Estimates for ideal, clean interfaces

[ML-r²SCAN+rVV10] orthorhombic GaO₂H(100) with a tetragonal BaNb₄O₆(001) overlayer (remark: this method failed a lab check: work of separation): work of separation (WoS) = 1 J/m2
[ML-r²SCAN+rVV10] palmierite-type Ba₃V₂O₈(0001) with an orthorhombic Li₂PdO₂(011) overlayer: work of separation (WoS) = 1 J/m2
[ML-r²SCAN+rVV10] trigonal La₂O₂Se(0001) with a B20 PdGa(111) overlayer (remark: this method failed a lab check: work of separation): work of separation (WoS) = 1.3 J/m2
[ML-r²SCAN+rVV10] orthorhombic Sc₂Se₃(001) with a hexagonal Ti(0001) overlayer (remark: this method failed a lab check: work of separation): work of separation (WoS) = 2 J/m2